ML estimates (not calculations).

ML-r2SCAN+rVV10 run on potassium yttrium cadmium bromide (KYCdBr6) in P-31c finished: electron eff. mass (ab plane) = 0.73 m₀
ML-r2SCAN run on Na2Y3AgHgF14 in P422 finished: electron eff. mass (ab plane) = 0.86 m₀